Q: What does ML-r2SCAN give for a neutral Zr vacancy (V_{Zr}) in Si3Zr5 (I4/mcm, No. 140) (Zr-rich limit)?
A: The unrelaxed formation energy is 3.3 eV.

Q: What does ML-r2SCAN give for a neutral Ag vacancy (V_{Ag}) in AgCl6Pu (R-3, No. 148) (Ag-rich limit)?
A: The unrelaxed formation energy is 2.0 eV.

Task: estimate the ML-r2SCAN result for a neutral Hg vacancy (V_{Hg}) in Ag2HgS4Si (Pmn21, No. 31) (Hg-rich limit).
Answer: unrelaxed formation energy 2.2 eV

Q: What does ML-r2SCAN give for a neutral Ni vacancy (V_{Ni}) in BeNi2 (Fd-3m, No. 227) (Ni-rich limit)?
A: The unrelaxed formation energy is 1.7 eV.

Task: estimate the ML-r2SCAN result for a neutral O vacancy (V_{O}) in AlBaO3 (C2/c, No. 15) (O-rich limit).
Answer: unrelaxed formation energy 2.0 eV

Task: estimate the ML-r2SCAN result for a neutral S vacancy (V_{S}) in yttrium(III) sulfide (Pnma, No. 62) (S-rich limit).
Answer: unrelaxed formation energy 4.0 eV

Q: What does ML-r2SCAN give for a neutral O vacancy (V_{O}) in Al10O19Si2 (Cmc21, No. 36) (O-rich limit)?
A: The unrelaxed formation energy is 7 eV.

Q: What does ML-r2SCAN give for a neutral Pt vacancy in Pt3O (Cmcm) (Pt-rich)?
A: The unrelaxed formation energy is 0.8 eV.

Task: estimate the ML-r2SCAN+rVV10 result for a neutral S vacancy (V_{S}) in Co2Mo5NbS8 (P1, No. 1) (S-rich limit).
Answer: unrelaxed formation energy 3.6 eV

Task: estimate the ML-r2SCAN result for a neutral Co vacancy (V_{Co}) in CoGdO3 (P63cm, No. 185) (Co-rich limit).
Answer: unrelaxed formation energy 6 eV

Q: What does ML-r2SCAN give for a neutral O vacancy (V_{O}) in IrMoO6Se (P-31c, No. 163) (O-rich limit)?
A: The unrelaxed formation energy is 3.5 eV.

Task: estimate the ML-r2SCAN result for a neutral Na vacancy (V_{Na}) in F4NaTl (P3, No. 143) (Na-rich limit).
Answer: unrelaxed formation energy 7 eV